Machine-learning estimates, not calculations

ML-estimated r2SCAN run on Co, Ba_Co–V_Co complex, hcp finished: kinetic barrier to long-range diffusion = 1.71 eV
ML-predicted HSE06 run on rutile SnO2, Si on the Sn site beside Ga in place of one Sn atom finished: complex binding energy with E_F at mid-gap = 0.12 eV
ML-estimated r2SCAN run on diamond-cubic silicon, interstitial vanadium diffusion, q = +3 finished: migration barrier = 1.31 eV
ML-estimated HSE06 run on bulk 2H-WSe2, As_W-Ni_i pair finished: fixed-charge binding energy for As_W(-1) + Ni_i(0) → As_W–Ni_i(-1) = 0.28 eV
estimated HSE06 run on β-Ga2O3 (space group C2/m), Hf_Ga substitution paired with a Ta atom occupying a Ga site (remark: shallow levels aren't counted) finished: +2/+1 ionization level above the VBM = 3.41 eV
estimated HSE06 run on GaP (space group F-43m), Ru_i with charge +1, zinc-blende finished: migration barrier = 0.9 eV
ML-HSE06 run on zinc-blende GaSb, Te_Sb-C_i pair finished: binding energy associated with Te_Sb(+1) + C_i(-2) → Te_Sb–C_i(-1) = 0.94 eV
estimated HSE06 run on hafnon (HfSiO4), F on O's site next to Mg on Hf's site finished: binding energy (positive if they attract) (between neutral defects) = 6.25 eV